Output of a DFT surrogate:

We ran ML-r2SCAN+rVV10 on a film of Mo(110) on MoSi2(001) (remark: this method failed a lab check) and found that its work of interfacial separation per unit area is 4.7 J m-2.

When a film of Ag(111) on Ti5Si3(10−10) is calculated with ML-r2SCAN+rVV10 (remark: this method failed a lab check), the work of interfacial separation per unit area is 2.4 J m-2.

When a film of Nb(110) on Al2SiO5(001) is calculated with ML-r2SCAN+rVV10 (remark: this method failed a lab check), the work of interfacial separation per unit area is 1.5 J m-2.

When Ce(001) on SiC(110) (zinc blende structure) is calculated with ML-r2SCAN+rVV10 (remark: this method failed a lab check), the work of interfacial separation per unit area is 3.3 J m-2.

We ran ML-r2SCAN+rVV10 on a film of Re(0001) on SnO(001) (remark: this method failed a lab check) and found that its work of interfacial separation per unit area is 1.7 J m-2.

When a film of La(111) on NiSi2(110) is calculated with ML-r2SCAN+rVV10 (remark: this method failed a lab check), the work of interfacial separation per unit area is 3.0 J m-2.

When a film of CuZn(110) on BaF2(111) is calculated with ML-r2SCAN+rVV10 (remark: this method failed a lab check), the work of interfacial separation per unit area is 0.4 J m-2.

We ran ML-r2SCAN+rVV10 on a film of Zn(0001) on corundum-type Ga2O3(0001) (remark: this method failed a lab check) and found that its work of interfacial separation per unit area is 0.9 J m-2.

We ran ML-r2SCAN+rVV10 on a film of Sn(100) on MoC(10−10) (remark: this method failed a lab check) and found that its work of interfacial separation per unit area is 2.0 J m-2.

When Al(001) on Ni2B(101) (CuAl2 structure) is calculated with ML-r2SCAN+rVV10 (remark: this method failed a lab check), the work of interfacial separation per unit area is 3.9 J m-2.

When a film of Ni(111) on Sc-terminated ScB2(11−21) is calculated with ML-r2SCAN+rVV10 (remark: this method failed a lab check), the work of interfacial separation per unit area is 3.1 J m-2.

We ran ML-r2SCAN+rVV10 on a film of Cr(110) on Ni2Si(100) (remark: this method failed a lab check) and found that its work of interfacial separation per unit area is 4.1 J m-2.

When a film of Y(0001) on rock salt-type TaN(001) is calculated with ML-r2SCAN+rVV10 (remark: this method failed a lab check), the work of interfacial separation per unit area is 2.8 J m-2.

We ran ML-r2SCAN+rVV10 on V(110) on YPO4(100) (zircon structure) (remark: this method failed a lab check) and found that its work of interfacial separation per unit area is 1.3 J m-2.

When a film of Rh(001) on MoN(10−11) is calculated with ML-r2SCAN+rVV10 (remark: this method failed a lab check), the work of interfacial separation per unit area is 4.3 J m-2.

When Ti(0001) on TiO2-ended SrTiO3(001) (cubic perovskite structure) is calculated with ML-r2SCAN+rVV10 (remark: this method failed a lab check), the work of interfacial separation per unit area is 3.2 J m-2.